We used a machine-learned model to estimate what the named method would give for every value below; these are not calculations or measurements. Some random noise has been added.

According to ML-predicted HSE06, the neutral-interstitial binding energy for a single Cl interstitial attached to a vacant site bordered by one C in substitutional positions in Si (Fd-3m) equals 4.3 eV.
What does ML-predicted HSE06 give for the defect-defect binding energy of the Nb_Si substitutional defect immediately neighbouring the Ta-on-Si substitution in Si (Fd-3m) (remark: all defects neutral)? 2.6 eV.
Next is the 1NN complex of substitutional N on the O site with the Cr interstitial in θ-Al2O3, where ML-predicted HSE06 puts the association energy (energy released on pairing, with all species neutral) at 4.8 eV.
Here the neutral binding energy (referenced to the two isolated neutral defects, positive if pairing is favoured) for Zn substituting for Si next to the Fe_Si substitutional defect in SiGe is given by ML-predicted HSE06 as 0.2 eV.
